Output of a DFT surrogate for known or invented materials (not first-principles results):

[an ML model of the study of adsorption in HSE06+D4 (starting from r²SCAN's structures)] Sc7In3N2 (Cmmm), (110) surface: energy of adsorption of hydrogen from D4-corrected HSE06 = -1.08 eV
[ML-PBEsol] (010)-oriented HgIr₂ surface (Pnma, no. 62): work function = 4.55 eV
[ML-r²SCAN] Au₉BaZr₂ (R-3m, no. 166): formation energy from the elements = -0.42 eV atom⁻¹
[ML-r²SCAN] amorphous SiO₂–HfO₂ dielectric stack incorporating a layer of P–Sc–O with cation fractions of 50% P and 50% Sc (remark: a learned potential made the glass; this method failed a lab check; the HfO2 is largely crystalline): Vth change = -0.279 V
[ML-r²SCAN+U] CaMnO₁₂P₄ (C2/c, no. 15): shear elastic modulus = 27.5 GPa
[ML-r²SCAN] Nb₃Rh/GaSb(100) Schottky junction: interface energy = 0.65 J m⁻²
[ML-r²SCAN] Nb3W (Cmmm): shear elastic modulus = 40.9 GPa
[ML-r²SCAN] Ba₃Mn₉MoS₁₄ (C2, no. 5): electronic dielectric permittivity εel (r2SCAN meta-GGA) = 6.56
[ML-r²SCAN] (0001)-oriented AcBrFH surface (R-3m, no. 166): ionization potential = 7.39 eV
[ML-r²SCAN] CNiSiY (P4₁22, no. 91): B0 = 155 GPa
[ML-r²SCAN+rVV10 with HSE06 band edges] GaAs(110) [F-43m] on a ZnGeP₂(110) [I-42d] substrate: valence band offset ΔEv (positive if lower in ZnGeP₂) = 0.34 eV
[ML-r²SCAN] SrTa2F11 (Ibam): Drude plasma frequency = 0.39 eV
[ML-r²SCAN] MgRh2O4 (Pmmn), (201) surface, from the bulk band edges: ionization potential = 4.94 eV
[ML-r²SCAN] non-crystalline SiNaZrOx (Si:Na:Zr = 54:38:8) (remark: a learned potential made the glass): static dielectric constant ε0 = 6.45
[ML-r²SCAN] Cu₉ScSn₂ (P31m, no. 157): formation energy from the elements = -0.09 eV atom⁻¹
[an ML model of the study of adsorption in HSE06 (starting from r²SCAN's structures)] (110)-oriented GeIn₅Si₂ZnZr surface (I-42m, no. 121): HSE06 adsorption energy of O = -0.61 eV